Surrogate-model predictions

estimated DFT-HSE06 run on wurtzite GaN [P63mc], Re on Ga's site next to interstitial H finished: binding energy (positive if they attract) (between neutral defects) = 1.72 eV
ML-estimated DFT-r2SCAN run on cubic carborundum [F-43m, #216], diffusion of interstitial Cu, 3C, doubly positive finished: migration barrier = 1.87 eV
surrogate DFT-HSE06 run on orthorhombic hafnium(IV) oxide [Pca2_1, #29], Be–La complex (Be_Hf–La_Hf) finished: binding energy (positive if they attract) (Be_Hf(+1) + La_Hf(0) → Be_Hf–La_Hf(+1)) = 1.59 eV
ML-predicted DFT-HSE06 run on baddeleyite (zirconium(IV) oxide), Mg–Cr complex (Mg_Zr–Cr_i) (remark: shallow levels aren't counted) finished: transition level above valence band (+3/+1) = 0.62 eV
ML-DFT-r2SCAN run on cubic carbon [Fd-3m, #227], diffusion of C-site Co via C vacancies, diamond-cubic, singly positive finished: migration barrier = 7.77 eV
ML-predicted DFT-HSE06 run on beta-trisilicon tetranitride, Hf–vacancy complex (Hf_Si–Vac_Si) (remark: shallow levels aren't counted) finished: transition level above valence band (-3/-4) = 3.27 eV
surrogate DFT-HSE06 run on Si [Fd-3m], Sc migration by the vacancy mechanism, diamond-cubic, on Si's site, paired with a vacancy of Si, charge -1 finished: migration barrier = 2.09 eV
ML-DFT-HSE06 run on wurtzite AlN [P63mc], Fe on Al's site next to O on N's site finished: binding energy (positive if they attract) (between neutral defects) = 3.11 eV
ML-estimated DFT-HSE06 run on monoclinic ordered Hf0.5Zr0.5O2 [Pc, #7], Al–In complex (Al_Hf–In_Zr), ordered arrangement of the alloy atoms finished: binding energy (positive if they attract) (Fermi level at mid-gap) = 0.04 eV
ML-DFT-HSE06 run on monoclinic indium gallium zinc oxide [P2/m, #10], Ba–H complex (Ba_Zn–H_i), ordered arrangement of the alloy atoms finished: binding energy (positive if they attract) (Ba_Zn(0) + H_i(+1) → Ba_Zn–H_i(+1)) = 0.31 eV
ML-estimated DFT-HSE06 run on α-germanium, Zn–Zn complex (Zn_Ge–Zn_Ge) (remark: shallow levels aren't counted) finished: transition level above valence band (-2/-3) = 0.49 eV
ML-estimated DFT-HSE06 run on zircon-type ZrSiO4, Ag–Lu complex (Ag_Si–Lu_Si) finished: binding energy (positive if they attract) (Ag_Si(-2) + Lu_Si(-1) → Ag_Si–Lu_Si(-3)) = -0.21 eV
ML-DFT-HSE06 run on α-aluminum(III) oxide, Ag–C complex (Ag_Al–C_Al) finished: binding energy (positive if they attract) (Ag_Al(-2) + C_Al(-3) + 2 e⁻ → Ag_Al–C_Al(-7)) = 0.27 eV
estimated DFT-HSE06 run on cubic yttrium aluminium garnet [Ia-3d, #230], diffusion of interstitial C, garnet, doubly negative finished: migration barrier = 1.41 eV
ML-predicted DFT-r2SCAN run on trigonal germanium(IV) oxide [P3_121, #152], diffusion of O-site Te via O vacancies, α-quartz, net charge 0 finished: migration barrier = 3.51 eV
ML-DFT-HSE06 run on cubic gallium monoarsenide, Y–N complex (Y_Ga–N_i) finished: binding energy (positive if they attract) (Y_Ga(0) + N_i(0) → Y_Ga–N_i(0)) = 0.35 eV
ML-predicted DFT-r2SCAN run on cubic magnesium monoxide [Fm-3m, #225], diffusion of interstitial Cu, rock-salt, singly negative finished: migration barrier = 0.74 eV
estimated DFT-r2SCAN run on cubic calcium difluoride [Fm-3m, #225], diffusion of interstitial Au, fluorite-type, singly positive finished: migration barrier = 1.32 eV
ML-DFT-HSE06 run on zincblende gallium monophosphide, Se–H complex (Se_P–H_i) finished: binding energy (positive if they attract) (Se_P(+1) + H_i(+1) → Se_P–H_i(+2)) = -0.46 eV
ML-predicted DFT-HSE06 run on HfSiO4 [I41/amd], Ga on Hf's site next to S on O's site finished: binding energy (positive if they attract) (Fermi level at the conduction band's bottom) = 0.69 eV
ML-predicted DFT-HSE06 run on h-BN [P63/mmc], Li on B's site next to Mg on B's site (remark: shallow levels aren't counted) finished: transition level above valence band (+1/0) = 1.32 eV
ML-estimated DFT-HSE06 run on α-quartz silicon(IV) oxide, Hf–Na complex (Hf_Si–Na_Si) finished: binding energy (positive if they attract) (between neutral defects) = 1.21 eV
estimated DFT-r2SCAN run on MoS2 [P63/mmc], Ta migration by the interstitial mechanism, bulk 2H, charge +1 finished: migration barrier = 1.56 eV
estimated DFT-HSE06 run on CuAu-I ordered InGaAs2 [P-4m2], Ge on In's site next to Hf on Ga's site, an ordered alloy finished: binding energy (positive if they attract) (between neutral defects) = -0.23 eV